Surrogate-model predictions

According to ML-r2SCAN, C migration by the interstitial mechanism in ZnSe in F-43m (zinc-blende, charge -2) has a migration barrier of 1.01 eV.

At the ML-predicted r2SCAN level, C migration by the vacancy mechanism in ZrO2 in P42/nmc (tetragonal, on O's site, paired with a vacancy of O, charge +2) shows a migration barrier of 1.41 eV.

At the ML-predicted HSE06 level, As migration by the interstitial mechanism in TiO2 in I41/amd (anatase, charge +1) shows a migration barrier of 1.25 eV.

According to surrogate r2SCAN, Cr hopping between interstitial positions in rock-salt MgO (q = +2) has a migration barrier of 0.8 eV.

According to ML-r2SCAN, Mo hopping between interstitial positions in fluorite-type CaF$_{2}$ (q = +1) has a migration barrier of 1.67 eV.

At the ML-HSE06 level, B hopping between interstitial positions in bulk 2H-WSe$_{2}$ (q = +1) shows a migration barrier of 1.18 eV.

At the estimated r2SCAN level, Pd hopping between interstitial positions in rutile GeO$_{2}$ (q = +2) shows a migration barrier of 1.06 eV.

According to estimated r2SCAN, Si-vacancy-assisted migration of Si-site Mo in C54 TiSi$_{2}$ has a migration barrier of 2.01 eV.